Estimates for ideal, clean interfaces

{"formula": "cubic LuS(100)/cubic LaPt2(100) junction", "xc": "ML-estimated r²SCAN+rVV10", "work of separation [J/m^2]": 2.29}
{"formula": "Pm-3m Pd3Sn(111) on P-6m2 MoC(11-20)", "xc": "ML-estimated r²SCAN+rVV10", "work of separation [J/m^2]": 3.55}
{"formula": "P4132 Mo3Al2C(100) on Pm-3n V3Sb(100)", "xc": "ML-estimated r²SCAN+rVV10", "work of separation [J/m^2]": 4.69}
{"formula": "tetragonal RuIn3(101)/monoclinic HfO2(10-1) junction", "xc": "ML-estimated r²SCAN+rVV10", "work of separation [J/m^2]": 1.12}
{"formula": "orthorhombic ScGe(010)/orthorhombic Sr2SnS4(010) junction", "xc": "ML-estimated r²SCAN+rVV10", "remark": "this method failed a lab check: work of separation", "work of separation [J/m^2]": 0.94}
{"formula": "cubic Ir(111)/trigonal BaZnO2(0001) junction", "xc": "ML-estimated r²SCAN+rVV10", "remark": "this method failed a lab check: work of separation", "work of separation [J/m^2]": 1.25}
{"formula": "cubic BaMoO3(111)/rhombohedral LiCoO2(0001) junction", "xc": "ML-estimated r²SCAN+rVV10", "remark": "this method failed a lab check: work of separation", "work of separation [J/m^2]": 2.5}
{"formula": "cubic YP(100)/cubic Ar(110) junction", "xc": "ML-estimated r²SCAN+rVV10", "remark": "this method failed a lab check: work of separation", "work of separation [J/m^2]": 0.13}
{"formula": "D0a TaNi3(010)/hexagonal YB2(10-11) junction", "xc": "ML-estimated r²SCAN+rVV10", "work of separation [J/m^2]": 4.1}
{"formula": "P4/mmm CuAu(101) on Cmcm SnSe(111)", "xc": "ML-estimated r²SCAN+rVV10", "remark": "this method failed a lab check: work of separation", "work of separation [J/m^2]": 1.17}
{"formula": "Cmcm CrB(010) on P21/m TaSe3(001)", "xc": "ML-estimated r²SCAN+rVV10", "work of separation [J/m^2]": 2.19}
{"formula": "Y(0001) on top of CuAl2-type Ta2B(101)", "xc": "ML-estimated r²SCAN+rVV10", "remark": "this method has passed no lab check, and failed one on pairs that react", "work of separation [J/m^2]": 3.26}